Machine-learning estimates, not calculations

ML-DFT-HSE06 gives In on Hf's site next to a vacancy of Hf in HfO2 (space group Pca21) a pair binding energy (energy released on pairing) for neutral defects of 0.81 eV.

ML-estimated DFT-HSE06 predicts that In on Si's site next to Sc on Si's site in beta-Si3N4 (space group P63/m) has a pair binding energy (energy released on pairing) for In_Si⁺ + Sc_Si⁰ ⇌ (In_Si–Sc_Si)⁺ of 0.42 eV.

estimated DFT-HSE06 gives Be on the Si site paired with Te on the C site in 4H-carborundum a pair binding energy (energy released on pairing) for Be_Si²⁻ + Te_C²⁺ ⇌ (Be_Si–Te_C)⁰ of 3.5 eV.

estimated DFT-HSE06 gives N on the O site paired with interstitial C in cubic yttrium sesquioxide a pair binding energy (energy released on pairing) for Fermi energy at the conduction band edge of -0.38 eV.

ML-estimated DFT-HSE06 predicts that substitutional Cr paired with interstitial Li in elemental silicon has a pair binding energy (energy released on pairing) for Cr_Si⁰ + Li_i⁺ ⇌ (Cr_Si–Li_i)⁺ of 0.34 eV.

ML-estimated DFT-HSE06 predicts that B on the Mo site paired with interstitial C in molybdenite (moly disulfide) (space group No. 194) has a pair binding energy (energy released on pairing) for neutral defects of 3.94 eV.

ML-predicted DFT-HSE06 gives interstitial Fe paired with interstitial H in ceria (ceric oxide) a pair binding energy (energy released on pairing) for Fe_i⁴⁺ + H_i⁺ ⇌ (Fe_i–H_i)⁵⁺ of -0.2 eV.

ML-estimated DFT-HSE06 gives Ta on the Ga site paired with a vacancy on the Ga sublattice in CuAu-I ordered InGaAs2 (long-range-ordered alloy) a pair binding energy (energy released on pairing) for Fermi energy at the valence band edge of 0.96 eV.

ML-estimated DFT-HSE06 predicts that Na on the Si site paired with P on the O site in zircon-type ZrSiO4 has a pair binding energy (energy released on pairing) for Na_Si⁻ + P_O³⁺ ⇌ (Na_Si–P_O)²⁺ of 6.41 eV.

estimated DFT-HSE06 predicts that a vacancy on the O sublattice paired with interstitial vanadium in β-gallium sesquioxide (space group No. 12) has a pair binding energy (energy released on pairing) for V_O⁰ + vanadium_i⁰ ⇌ (V_O–vanadium_i)⁰ of 0.69 eV.

surrogate DFT-HSE06 predicts that a C self-interstitial paired with interstitial N in carbon (space group No. 227) has a pair binding energy (energy released on pairing) for Fermi energy at the valence band edge of 3.96 eV.

ML-DFT-HSE06 predicts that interstitial Ni paired with interstitial Ni in sphalerite (zinc monosulfide) has a pair binding energy (energy released on pairing) for Ni_i⁺ + Ni_i⁺ ⇌ (Ni_i–Ni_i)²⁺ of -0.14 eV.

ML-estimated DFT-HSE06 gives Pt on Ge's site next to Sb on Si's site in zinc-blende SiGe (space group F-43m) (an ordered alloy) a pair binding energy (energy released on pairing) for neutral defects of 1.08 eV.

estimated DFT-HSE06 gives La on the Sn site paired with Na on the Sn site in rutile tin(IV) oxide a pair binding energy (energy released on pairing) for La_Sn⁻ + Na_Sn³⁻ ⇌ (La_Sn–Na_Sn)⁴⁻ of -0.99 eV.

ML-estimated DFT-HSE06 gives Cl on O's site next to Lu on Al's site in α-Al2O3 (space group R-3c) a pair binding energy (energy released on pairing) for Cl_O⁻ + Lu_Al⁰ ⇌ (Cl_O–Lu_Al)⁻ of 0.42 eV.

surrogate DFT-HSE06 predicts that a vacancy of Al next to a vacancy of Al in zinc-blende AlAs (space group F-43m) has a pair binding energy (energy released on pairing) for V_Al²⁻ + V_Al²⁻ ⇌ (V_Al–V_Al)⁴⁻ of -0.63 eV.